Predictions of a model fitted to DFT for known or invented materials (not first-principles results):

HfIr₃ (100) (Pm3̄m) on top of Ag (111) (Fm3̄m) by ML-r2SCAN+rVV10 (remark: this method failed a lab check) -> work of separation 3.27 J/m2
InGa₃N₄ (010) (Cm) [wurtzite (11-20)] on top of AuSn₄ (001) (Ccce) by ML-r2SCAN+rVV10 (remark: this method failed a lab check) -> work of separation 1.28 J/m2
Cccm SrGa2Te4(010) on R-3c LaAlO3(01-12) by ML-r2SCAN+rVV10 (remark: this method failed a lab check) -> work of separation 1.10 J/m2
NdGa₂ (0001) (P6/mmm) on top of Ge (110) (Fd3̄m), fit 3 by ML-r2SCAN+rVV10 (remark: this method failed a lab check) -> work of separation 2.60 J/m2
Sc₂Si₂O₇ (010) (C2/m) on top of AgCu₂PS₄ (110) (Pmn2₁), fit 4 by ML-r2SCAN+rVV10 (remark: this method failed a lab check) -> work of separation 0.64 J/m2
CsPbCl₃ (100) (Pm3̄m) on top of LaAlO₃ (100) (Pm3̄m) by ML-r2SCAN+rVV10 (remark: this method failed a lab check) -> work of separation 1.23 J/m2
R-3m Sb(0001) on F-43m ZnTe(110) by ML-r2SCAN+rVV10 (remark: this method failed a lab check) -> work of separation 0.23 J/m2
CuAl (001) (C2/m) on top of SrZnO₂ (001) (Pnma) by ML-r2SCAN+rVV10 (remark: this method failed a lab check) -> work of separation 1.86 J/m2
Pm-3m ScAl3(110) on Ia-3d Gd3Ga5O12(110) by ML-r2SCAN+rVV10 (remark: this method failed a lab check) -> work of separation 2.70 J/m2
Al (111) (Fm3̄m) on top of Au (111) (Fm3̄m) by ML-r2SCAN+rVV10 (remark: this method failed a lab check) -> work of separation 2.56 J/m2
I41/amd Mo2N(001) on Fm-3m LiF(100), fit 2 by ML-r2SCAN+rVV10 (remark: this method failed a lab check) -> work of separation 0.55 J/m2
CoSi (100) (P2₁3) on top of CuScO₂ (101̄0) (P6₃/mmc) by ML-r2SCAN+rVV10 (remark: this method failed a lab check) -> work of separation 1.40 J/m2
MgAl₂O₄ (110) (Fd3̄m) on top of Ir₂P (110) (Fm3̄m), fit 4 by ML-r2SCAN+rVV10 (remark: this method failed a lab check) -> work of separation 1.59 J/m2
Pm-3m BaSnO3(100) on Fm-3m LaSb(100) by ML-r2SCAN+rVV10 (remark: this method failed a lab check) -> work of separation 1.65 J/m2
CaGe₂O₅ (010) (P1̄) on top of CdSnP₂ (110) (I4̄2d) by ML-r2SCAN+rVV10 (remark: this method failed a lab check) -> work of separation 0.86 J/m2
Im-3m Na(111) on P6/mmm MgB2(10-11) by ML-r2SCAN+rVV10 (remark: this method failed a lab check) -> work of separation 0.95 J/m2